Estimated by a model fitted to DFT

P63/mmc Nb2AlC(0001) on F-43m BeSe(100) by ML-r2SCAN+rVV10 (remark: this method failed a lab check: work of separation) -> work of separation 2.26 J/m²
AuSn(0001)/TiRu(111) by ML-r2SCAN+rVV10 -> work of separation 3.95 J/m²
Re(0001) on top of Na2O(110) by ML-r2SCAN+rVV10 (remark: this method failed a lab check: a work of adhesion's change between two substrates) -> work of separation 1.23 J/m²
LaCd(110)/Ta(100) by ML-r2SCAN+rVV10 -> work of separation 2.76 J/m²